Crystal, Theory, Result
ZnTe0.8125Se0.1875/In0.3125Al0.6875As0.875Sb0.125 heterostructure on a (110) InP substrate, ML-HSE06 + SOC, estimated band gap Eg of In0.3125Al0.6875As0.875Sb0.125 1.49 eV
germanium/Al0.375In0.625P heterostructure on a (001) GaAs substrate, ML-HSE06 + SOC, estimated band gap Eg of In0.625Al0.375P 2.16 eV